# Neural-network predictions for real and hypothetical materials

formula	functional	ΔG_seg (bulk → GB) [eV]
Cu host with Ge solute at T = 850 K	ML-DFT-r2SCAN	-0.38
Mg in Ag at 550 K	ML-DFT-r2SCAN	-0.14